Surrogate-model predictions

θ-Al2O3, Ta hopping between interstitial positions, q=+2 by estimated r²SCAN => migration barrier 1.38 eV
InGaZnO4 in P2/m, complex of a Hf-for-In substitution and a Na-for-Ga substitution (HfIn–NaGa), an ordered alloy by surrogate HSE => complex binding energy (neutral defects, positive = bound) 2.77 eV
m-HfO2, complex of an In-for-Hf substitution and a Re-for-Hf substitution (InHf–ReHf) by surrogate HSE => complex binding energy (Fermi level at the host's own trapped hole's level, positive = bound) 0.08 eV
zinc-blende SiGe, complex of a B-for-Si substitution and a Fe interstitial (B_{Si}–Fe_{i}), an ordered alloy by ML-predicted HSE => complex binding energy (B_{Si}′ + Fe_{i}× → (B_{Si}–Fe_{i})′, positive = bound) 0.09 eV
bixbyite In2O3, B hopping between interstitial positions, q=+1 by ML-predicted r²SCAN => migration barrier 1.63 eV
anatase TiO2, F hopping between interstitial positions, q=+1 by ML-r²SCAN => migration barrier 1.55 eV
GaN, complex of a Be-for-Ga substitution and a Ni-for-Ga substitution (BeGa–NiGa) by ML-predicted HSE (remark: shallow levels aren't counted) => acceptor ionization energy (0/1-) 0.71 eV
Si, complex of substitutional Pt and a vanadium interstitial by ML-predicted HSE => complex binding energy (EF at midgap, positive = bound) 1.24 eV
4H-SiC, complex of a Pd-for-Si substitution and a Ru-for-C substitution (PdSi–RuC) by ML-HSE (remark: shallow levels aren't counted) => (2+/1+) level relative to the valence band maximum 1.06 eV
ceria (CeO2) in Fm-3m, Al on Ce's site next to Sc on Ce's site by ML-estimated HSE (remark: shallow levels aren't counted) => donor ionization energy (1+/0) 2.58 eV
β-Si3N4 in P63/m, complex of a Hf-for-Si substitution and a P-for-N substitution (HfSi–PN) by ML-estimated HSE => complex binding energy (Hf_{Si}× + P_{N}•• + 2 h⁺ → (Hf_{Si}–P_{N})••••, positive = bound) 1.54 eV
wurtzite AlN in P63mc, Nb on Al's site next to interstitial C by ML-estimated HSE => complex binding energy (Nb_{Al}•• + C_{i}•• → (Nb_{Al}–C_{i})••••, positive = bound) -1.76 eV